Machine-learning estimates, not calculations

compound & space group & case & method & result \\
\hline
hexagonal germanium oxide & - & tin–hydrogen complex (Sn$_{Ge}$–H$_{i}$) & ML-predicted HSE06 hybrid DFT & binding energy (positive if they attract) (Sn_Ge(0) + H_i(-1) → Sn_Ge–H_i(-1)) 0.94 eV \\
ZnO (zinc(II) oxide) & - & arsenic–strontium complex (As$_{O}$–Sr$_{Zn}$) & surrogate HSE06 hybrid DFT & binding energy (positive if they attract) (As_O(-1) + Sr_Zn(0) → As_O–Sr_Zn(-1)) -0.25 eV \\
α-aluminium oxide & R-3c, #167 & tantalum–zirconium complex (Ta$_{Al}$–Zr$_{Al}$) & ML-estimated HSE06 hybrid DFT & binding energy (positive if they attract) (Ta_Al(+2) + Zr_Al(+1) → Ta_Al–Zr_Al(+3)) -0.71 eV \\
2H-tungsten(IV) selenide & P6$_{3}$/mmc, #194 & gallium–hydrogen complex (Ga$_{Se}$–H$_{i}$) & ML-estimated HSE06 hybrid DFT & binding energy (positive if they attract) (Ga_Se(-2) + H_i(+1) → Ga_Se–H_i(-1)) 1.5 eV \\